{"compound": "trigonal CaPdNiC2", "space_group": "No. 162", "method": "ML-r²SCAN", "bulk modulus −V(∂P/∂V) [GPa]": 117}
{"compound": "BaCe2Sn4", "space_group": "P2/m", "method": "ML-r²SCAN", "bulk modulus −V(∂P/∂V) [GPa]": 43}
{"compound": "CsGe2F5", "space_group": "Imma", "method": "ML-r²SCAN", "bulk modulus −V(∂P/∂V) [GPa]": 15}
{"compound": "Sc8P3N", "space_group": "R-3m", "method": "ML-r²SCAN", "bulk modulus −V(∂P/∂V) [GPa]": 89}